Estimated by a model fitted to DFT

surrogate HSE06 gives a nearest-neighbor pair of interstitial O and La on the Hf site in monoclinic HfO2 a binding energy (positive if they attract) (La_Hf(0) + O_i(+2) → La_Hf–O_i(+2)) of 0.96 eV. ML-estimated HSE06 predicts that Ge on Al's site next to N on O's site in theta-Al2O3 (remark: shallow levels aren't counted) has a ε(+1/0) referenced to the valence band edge of 1.5 eV. estimated HSE06 gives a complex of one Ca atom in place of a host Hf atom and a single Zr atom replacing Hf at nearest-neighbour separation in HfZrO4 (Pc) (an ordered alloy) a pair binding energy (Ca_Hf(-2) + Zr_Hf(0) → Ca_Hf–Zr_Hf(-2)) of 0.05 eV. ML-HSE06 gives a vacant Ga site beside Mo replacing a Ga atom in β-Ga2O3 (C2/m) (remark: shallow levels aren't counted) a transition level above valence band (-1/-2) of 2.91 eV. estimated HSE06 predicts that the S_C-Zn_Si complex in 4H-SiC (P63mc) has a binding energy (attraction positive) for S_C(+2) + Zn_Si(-2) → S_C–Zn_Si(0) of 2.76 eV. ML-HSE06 gives C on N's site next to Si on N's site in wurtzite GaN (P63mc) a pair binding energy (C_N(-1) + Si_N(-1) → C_N–Si_N(-2)) of -0.37 eV.